Estimated by a model fitted to DFT

With estimated HSE06, we obtain for Se on O's site next to interstitial Ni in β-Ga2O3 (remark: shallow levels aren't counted) an energy of the +1/0 transition above the valence band top of 3.24 eV.
Calculations on a nearest-neighbor pair of a N_i interstitial and Zn at an Al site in wurtzite AlN (P63mc) with ML-estimated HSE06 (remark: shallow levels aren't counted) yield a ε(0/-1) − E_V of 2.98 eV.
Calculations on a single W atom replacing In with W on the In sublattice as its nearest neighbour in InGaZnO4 (P2/m) (an ordered alloy) with ML-estimated HSE06 yield an energy gain upon W_In(+1) + W_In(+2) → W_In–W_In(+3) of -0.22 eV.
Calculations on a Zr_Si substitution beside a Ti_Si substitution in β-Si3N4 with ML-predicted HSE06 yield a binding energy of the pair in charge state -3 of -0.39 eV.
With ML-estimated HSE06, we obtain for the 1NN complex of a single Si atom replacing Zr with one F atom in place of a host O atom in HfZrO4 (Pc) (an ordered alloy) a defect-pair binding energy for F_O(+1) + Si_Zr(-2) → F_O–Si_Zr(-1) of 0.7 eV.
With ML-predicted HSE06, we obtain for the Se_O-N_i complex in rock-salt MgO (remark: shallow levels aren't counted) a 0/-1 thermodynamic level (from VBM) of 3.22 eV.
Calculations on diffusing Sn interstitials, q = 0 in ZrSiO4 (I41/amd) (zircon-type) with ML-r2SCAN yield a migration energy of 0.38 eV.
With surrogate HSE06, we obtain for Lu on Zn's site next to interstitial Na in zinc-blende ZnS (F-43m) a binding energy (positive if they attract) (between neutral defects) of 0.85 eV.